Machine-learning estimates, not calculations

1. β-Ga2O3 (C2/m), Mo on Ga's site next to interstitial Cr: ML-HSE06 hybrid DFT (remark: shallow levels aren't counted) ε(5+/4+) − E$_{v}$ 1.01 eV
2. rutile GeO$_{2}$ (P4$_{2}$/mnm, No. 136), S substituting for O neighboring a Ni interstitial defect (S$_{O}$–Ni$_{i}$): ML-estimated HSE06 hybrid DFT (remark: shallow levels aren't counted) ε(4+/2+) − E$_{v}$ 0.28 eV
3. 4H-SiC, Mg substituting for Si neighboring a Cu interstitial defect (Mg$_{Si}$–Cu$_{i}$): ML-estimated HSE06 hybrid DFT (remark: shallow levels aren't counted) acceptor ionization energy (0/-) 0.77 eV
4. alpha-Al$_{2}$O$_{3}$, Sc substituting for Al neighboring a Fe interstitial defect (Sc$_{Al}$–Fe$_{i}$): estimated HSE06 hybrid DFT (remark: shallow levels aren't counted) ε(+/0) − E$_{v}$ 4.81 eV
5. monoclinic ZrO$_{2}$ (P2$_{1}$/c, No. 14), Sr substituting for Zr neighboring a Na interstitial defect (Sr$_{Zr}$–Na$_{i}$): ML-HSE06 hybrid DFT (remark: shallow levels aren't counted) ε(+/-) − E$_{v}$ 1.16 eV
6. zinc oxide (ZnO), C substituting for O neighboring S substituting for O (C$_{O}$–S$_{O}$): ML-predicted HSE06 hybrid DFT (remark: shallow levels aren't counted) acceptor ionization energy (0/-) 2.23 eV
7. indium phosphide (InP), As substituting for P neighboring a vacancy on the P sublattice (As$_{P}$–V$_{P}$): ML-estimated HSE06 hybrid DFT (remark: shallow levels aren't counted) ε(3+/+) − E$_{v}$ 0.21 eV
8. zinc-blende GaSb (F-43m), Sn on Ga's site next to interstitial Fe: estimated HSE06 hybrid DFT (remark: shallow levels aren't counted) ε(2+/+) − E$_{v}$ 0 eV